Machine-learning estimates, not calculations

surrogate HSE06 hybrid DFT predicts that Mn_{i}–Se_{Si} in c-Si has a pairing energy (neutral defects, energy cost of separating the pair) of 1.05 eV.
ML-estimated HSE06 hybrid DFT predicts that Co_{i}–F_{O} in alpha-quartz GeO2 in P3_121, #152 has a pairing energy (F_{O}⁻ + Co_{i}⁺ ⇌ (F_{O}-Co_{i})⁰, energy cost of separating the pair) of 1.72 eV.
ML-estimated HSE06 hybrid DFT predicts that Nb_{In}–C_{P} in zinc-blende InP has a pairing energy (C_{P}⁻ + Nb_{In}⁺ ⇌ (C_{P}-Nb_{In})⁰, energy cost of separating the pair) of 0.46 eV.
ML-predicted HSE06 hybrid DFT gives V_{Al}–Sc_{Al} in theta-Al2O3 a pairing energy (Fermi energy at mid-gap, energy cost of separating the pair) of 0.19 eV.
estimated HSE06 hybrid DFT gives Mg on C's site next to S on Si's site in 3C-SiC in F-43m a pairing energy (Mg_{C}²⁻ + S_{Si}²⁺ ⇌ (Mg_{C}-S_{Si})⁰, energy cost of separating the pair) of 3.63 eV.
ML-HSE06 hybrid DFT gives Ba on Zr's site next to interstitial Li in monoclinic ZrO2 in P21/c a pairing energy (neutral defects, energy cost of separating the pair) of 3.83 eV.
surrogate HSE06 hybrid DFT predicts that Ta_{Hf}–Sc_{Hf} in baddeleyite-type HfO2 has a pairing energy (Sc_{Hf}⁻ + Ta_{Hf}⁺ ⇌ (Sc_{Hf}-Ta_{Hf})⁰, energy cost of separating the pair) of 0.29 eV.
estimated HSE06 hybrid DFT gives K_{i}–Ba_{Ce} in cubic CeO2 a pairing energy (Ba_{Ce}⁰ + K_{i}⁺ ⇌ (Ba_{Ce}-K_{i})⁺, energy cost of separating the pair) of 0.45 eV.
ML-estimated HSE06 hybrid DFT predicts that O_{i}–I_{N} in β-Si3N4 has a pairing energy (neutral defects, energy cost of separating the pair) of 5.55 eV.
ML-predicted HSE06 hybrid DFT predicts that Nb_{Ti}–Ge_{Ti} in anatase TiO2 has a pairing energy (Fermi energy at mid-gap, energy cost of separating the pair) of 0.02 eV.
ML-HSE06 hybrid DFT predicts that Zn_{Mo}–Mg_{Mo} in 2H-MoS2 has a pairing energy (Mg_{Mo}²⁻ + Zn_{Mo}⁻ ⇌ (Mg_{Mo}-Zn_{Mo})³⁻, energy cost of separating the pair) of 0.25 eV.
ML-HSE06 hybrid DFT gives Be on In's site next to Mn on Ga's site in InGaZnO4 in P2/m (an ordered alloy) a pairing energy (Fermi energy at mid-gap, energy cost of separating the pair) of 0.17 eV.